Surrogate-model predictions

Calculations on monoclinic Ni₃Sn₄ (001)/TaN (11-20) (P-62m) with ML-predicted r2SCAN+rVV10 yield a work per unit area to separate the interface into two free surfaces of 1.89 J/m^2.